These calculated values have been blurred a little, so none is exact

Calculations on a single Si atom replacing Hf next to Sr occupying one Hf site in polar orthorhombic HfO2 with approximate HSE06 yield a pair binding energy (Si_Hf(0) + Sr_Hf(-2) → Si_Hf–Sr_Hf(-2)) of 1.02 eV.
Calculations on a B_C substitution paired with an extra, interstitial O atom in 4H-SiC (space group P63mc) with approximate HSE06 yield a complex binding energy with E_F at the valence band's top of 3.47 eV.
With approximate HSE06, we obtain for a fluorine interstitial beside a N_O substitution in monoclinic ZrO2 (remark: N_O–F_i(+3) can rearrange into a lower defect; the host may rearrange around N_O–F_i(+3); N_O–F_i can rearrange into a lower defect; F_i can rearrange into a lower defect) a binding energy (positive if they attract) (N_O(+4) + F_i(-1) → N_O–F_i(+3)) of 2.51 eV.
With approximate HSE06, we obtain for C at a site normally held by Si and a single O interstitial side by side in α-quartz SiO2 a transition level above valence band (+1/0) of 2.16 eV.
Calculations on an Al_Ge substitution next to P substituting for Ge in alpha-quartz GeO2 (space group P3121) with approximate HSE06 yield a binding energy (positive if they attract) (Al_Ge(-1) + P_Ge(+1) → Al_Ge–P_Ge(0)) of 0.83 eV.
Calculations on the Ca_Ga-Li_i pair in β-Ga2O3 with approximate HSE06 yield a ε(+1/0) − E_V of 0.36 eV.
Calculations on the nearest-neighbour configuration of the Ga_Si substitutional defect and the Sn-on-Si substitution in silicon with approximate HSE06 (remark: Ga_Si–Sn_Si(+1) may not be converged) yield a binding energy when E_F lies at the valence band's top of -0.14 eV.
Calculations on substitutional F on the O site as a nearest neighbour of the N-on-O substitution in alpha-Al2O3 (space group R-3c) with approximate HSE06 yield an association energy for F_O(+1) + N_O(0) → F_O–N_O(+1) of -0.09 eV.